In place of calculations or measurements, all entries below give a machine-learned model's estimate of what the named method would yield. Some random noise has been added.

The binding energy (positive if they attract) (between neutral defects) for a La-on-Ge substitution adjacent to a Zn interstitial in zinc-blende Si<sub>0.5</sub>Ge<sub>0.5</sub> (#216, chemically ordered alloy), according to ML-predicted hybrid DFT (HSE06), is 2.62 eV.
With exchange and correlation described by ML-predicted hybrid DFT (HSE06), the binding energy (positive if they attract) (between neutral defects) for a nearest-neighbor W_{Ge}–Znᵢ pair in zinc-blende Si₀.₅Ge₀.₅ (#216, an ordered alloy) is about 1.7 eV.
Note on diamond-cubic Ge containing a single Nb interstitial attached to the vacancy-centred Se4V cluster: trap binding energy (last interstitial only, all species neutral, positive if trapped) with ML-predicted hybrid DFT (HSE06) is 1.40 eV.
For the indium-sulfur pair (In_Ge–S_Si) in zinc blende SiGe (ordered alloy), we find the ML-predicted hybrid DFT (HSE06) pairing energy for neutral pair from neutral constituents (energy released on pairing) to be 2.3 eV.
Q: What is the ML-predicted hybrid DFT (HSE06) E$_{b}$ (energy released on pairing) for neutral pair from neutral constituents for a substitutional cobalt atom complexed with an interstitial tantalum atom in Ge (germanium)? A: about 2.57 eV.
For a tungsten–palladium defect pair (W(Si)–Pd(i)) in diamond cubic Si, the pairing energy (neutral defects, energy released on pairing) at the ML-predicted hybrid DFT (HSE06) level of theory is 2.8 eV.
In the case of a Ta interstitial defect neighboring a Ru atom occupying a Ge lattice site (Ta_i–Ru_Ge) in zinc-blende SiGe (No. 216, ordered alloy structure), the binding energy (positive if they attract) (between neutral defects) from ML-predicted hybrid DFT (HSE06) is 1.3 eV.
